Approximate values from a learned model for possibly hypothetical materials (not calculations).

Task: estimate the ML-HSE06 hybrid DFT result for BaBiInWO6 [P21/m].
Answer: electronic contribution to the dielectric constant 5.10

Q: What does ML-HSE06 hybrid DFT give for Ca3Fe3TaGe2O14 [P321]?
A: The electronic contribution to the dielectric constant is 3.64.

Task: estimate the ML-r²SCANh result for InAlSi2S6 [R3].
Answer: electronic contribution to the dielectric constant 5.63

Task: estimate the ML-r²SCAN+U and HSE06 result for CaCrSnWF12 [P21].
Answer: electronic contribution to the dielectric constant 2.34

Task: estimate the ML-HSE06 hybrid DFT result for KY(PO4)F [P1].
Answer: electronic contribution to the dielectric constant 2.56

Q: What does ML-HSE06 hybrid DFT give for SrCoRuO5 [C2/c]?
A: The electronic contribution to the dielectric constant is 6.90.

Task: estimate the ML-r2SCAN meta-GGA result for YBiO3 [Pnma].
Answer: ε_elec from r2SCAN 5.14

Task: estimate the ML-PBEsol+U result for Ca3Ti3Fe2CoO12 [P21].
Answer: electronic contribution to the dielectric constant 5.75

Task: estimate the ML-r²SCAN+rVV10 and HSE06 result for Sr5Bi3F [Pmc21].
Answer: electronic contribution to the dielectric constant 9.0

Q: What does ML-PBEsol+U, on the structure from r²SCAN+U give for CaCoHf2O6 [P-1]?
A: The electronic contribution to the dielectric constant is 4.51.

Task: estimate the ML-HSEsol result for RbGe3P3 [Pmc21].
Answer: electronic contribution to the dielectric constant 7.53

Q: What does ML-r²SCAN and PBEsol+U give for CrAsSe [P1]?
A: The electronic contribution to the dielectric constant is 20.4.

Q: What does ML-r2SCAN meta-GGA give for Ba(TaO3)2 [Pa-3]?
A: The ε_elec from r2SCAN is 4.76.

Task: estimate the ML-r²SCAN+U and HSE06 result for La2NiCoO6 [R-3].
Answer: electronic contribution to the dielectric constant 7.92

Q: What does ML-r2SCAN meta-GGA give for Nd4PdO7 [P-1]?
A: The electronic contribution to the dielectric constant is 5.07.

Q: What does ML-HSE06 hybrid DFT give for Y2Se2O [Cmcm]?
A: The electronic contribution to the dielectric constant is 6.28.

Q: What does ML-r2SCAN meta-GGA give for Sr5Ta4O15 [P-3m1]?
A: The ε_elec from r2SCAN is 4.24.

Task: estimate the ML-HSE06 hybrid DFT result for In4AsP3Se4O12 [C2/c].
Answer: electronic contribution to the dielectric constant 4.38

Task: estimate the ML-HSE06 hybrid DFT result for LiTiMoO4 [C2/m].
Answer: electronic contribution to the dielectric constant 5.11

Q: What does ML-r2SCAN meta-GGA give for Sr2Si [Fm-3m]?
A: The ε_elec from r2SCAN is 9.9.

Q: What does ML-HSE06 hybrid DFT give for Pb4Mg(SO4)2(OH)6 [P-1]?
A: The electronic contribution to the dielectric constant is 3.34.

Q: What does ML-HSE06 hybrid DFT give for MgZnSe2 [I-42d]?
A: The electronic contribution to the dielectric constant is 5.04.

Q: What does ML-r²SCAN and HSE06 give for Ra6Ac3CuBi3S3O27 [P-1]?
A: The electronic contribution to the dielectric constant is 3.85.

Q: What does ML-r2SCAN meta-GGA give for CuWO3F2 [P21/m]?
A: The electronic contribution to the dielectric constant is 3.95.